ML estimates for materials that may not exist (not first-principles results):

an ML model of a learned potential run on amorphous La–Si–Sc–O–N (20.5 at.% La, 13.4 at.% Si, 8 at.% Sc, 35.5 at.% O and 22.7 at.% N) finished: mass density (ρ) = 5.00 g/cc
ML-r²SCAN+rVV10 run on amorphous Al94Sr6 oxynitride with 16% N (remark: a learned potential made the glass) finished: mass density (ρ) = 3.22 g/cc
ML-HSE06 + spin-orbit coupling run on In₀.₁₈₇₅Al₀.₆₈₇₅Ga₀.₁₂₅As₀.₃₇₅P₀.₆₂₅–In₀.₅₆₂₅Al₀.₄₃₇₅P heterointerface, coherently strained to (001)-oriented In₀.₂₅Al₀.₇₅As (remark: this method failed a lab check) finished: VBO (In₀.₁₈₇₅Al₀.₆₈₇₅Ga₀.₁₂₅As₀.₃₇₅P₀.₆₂₅ relative to In₀.₅₆₂₅Al₀.₄₃₇₅P) = 0.15 eV
ML-r²SCAN with hybrid band edges run on amorphous P₀.₆Er₀.₄O₂.₁/GaN (remark: a learned potential made the glass; this method failed a lab check; 4f levels left out) finished: conduction band discontinuity (P₀.₆Er₀.₄O₂.₁ relative to GaN) = 3.87 eV
ML-DFT-r2SCAN run on TiNbRh2 (space group I4/mmm) finished: ħω_p = 5.15 eV
ML-r²SCAN with HSE06 band edges run on AlGaN₂(101̄0) covered by Fe₃Si (remark: this method failed a lab check) finished: barrier height Φ_Bn = 1.80 eV
ML-DFT-r2SCAN run on CsMg2P3O10 (space group Pbcn), temperature: 300 finished: directionally averaged lattice thermal conductivity κ_l at room temperature for a monoisotopic composition (Peierls–Boltzmann equation, r2SCAN) = 1.53 W m⁻¹ K⁻¹
an ML model of a calculation of effective masses (r²SCAN on HSE06's structure, without spin-orbit coupling) run on MgSiN₂ (magnesium silicon nitride) (space group I4/mmm, tetragonal) finished: average hole effective mass = 1.06 m_0
an ML model of a learned potential run on amorphous As41S59 finished: mass density (ρ) = 2.99 g/cc
ML-r²SCAN+rVV10 with HSE06 band edges run on 1L InSe contacted by Ru(101̄0) (remark: this method failed a lab check) finished: barrier height Φ_Bn = 1.02 eV
an ML model of a dielectric-dependent hybrid + spin-orbit coupling run on β-Al₀.₅In₀.₅GaO₃–β-Al₁.₅Ga₀.₅O₃ heterointerface, coherently strained to (010)-oriented β-Ga₂O₃ (remark: this method failed a lab check) finished: CBO (β-Al₁.₅Ga₀.₅O₃ relative to β-Al₀.₅In₀.₅GaO₃) = 1.58 eV
ML-r²SCAN+rVV10 run on Cs₂KAg₃Bi₂ (space group R3̄m, rhombohedral) finished: effective mass of electrons = 0.28 m_0
ML-DFT-r2SCAN run on La3Y4Mg3InAu11 (space group I4/mmm) finished: estimated band gap = 0.00 eV
ML-PBE0 run on MnTi8Sn7F48 (space group Fm-3m) finished: estimated band gap = 3.17 eV
ML-r²SCAN+rVV10 run on amorphous GeAsTe (atomic ratio Ge:As:Te = 46:15:39) (remark: a learned potential made the glass) finished: E_form = 0.09 eV/atom
ML-DFT-r2SCAN run on CaTaGe3 (space group P21/m) finished: estimated band gap = 0.00 eV
ML-DFT-r2SCAN run on La₆Al₅MoP₈Pd₆Rh₄ (space group P6₃mc, hexagonal) finished: ħω_p = 1.90 eV
ML-r²SCAN+rVV10 with HSE06 band edges run on La(111)/LiF(001) finished: barrier height Φ_Bn = 4.55 eV
ML-DFT-r2SCAN run on LaRu₄B₄ (space group P4₂/n, tetragonal), neutral vacancy on the B sublattice (V_B), B-rich finished: defect formation energy = 2.40 eV
ML-r²SCAN+rVV10 run on SrCa₂AlN₃ (space group P2₁/c, monoclinic), (1 0 0) surface finished: E_vac − E_VBM = 2.10 eV
ML-r²SCAN+rVV10 run on amorphous Ta–Si–Ti–O–N (23.4 at.% Ta, 9.1 at.% Si, 2.4 at.% Ti, 32.6 at.% O and 32.6 at.% N) (remark: a learned potential made the glass) finished: tensile modulus = 139 GPa
ML-HSE06 + spin-orbit coupling run on CdS0.75Te0.25/In0.6875Ga0.3125As on In0.41Al0.59As(110) (remark: this method failed a lab check) finished: VBO (CdS₀.₇₅Te₀.₂₅ relative to In₀.₆₈₇₅Ga₀.₃₁₂₅As) = -0.71 eV
ML-DFT-r2SCAN run on NaBa₂IO₆ (space group P2₁/c, monoclinic) finished: effective mass of holes = 5.5 m_0
ML-r²SCAN+rVV10 on a learned potential's paths run on Ag₂ZnGeTe₄ (space group I4̄, tetragonal), Ag diffusion via vacancies, path: the easiest finished: migration barrier E_m = 0.65 eV